Mg2Al2Ga3 in C2/m by ML-DFT-r2SCAN → interband ε2 (0.5 eV) 120